LaLuO₃/LaScO₃ heterojunction, (001) orientation, at the in-plane lattice constant of PbZr₀.₅Hf₀.₅O₃; an ML model of a dielectric-dependent hybrid+SOC (remark: this method failed a lab check); conduction band lineup (LaScO₃ measured from LaLuO₃) -0.90 eV
W₂B on Ga₂AsSb(001); ML-r2SCAN with HSE06 band edges (remark: this method failed a lab check); n-type Schottky barrier 0.13 eV